Estimated by a model fitted to DFT

{"compound": "rhombohedral Bi₂Te₃(0001) on a cubic SrMnO₃(100) substrate", "method": "ML-predicted r²SCAN+rVV10", "work of separation [J/m²]": 0.64}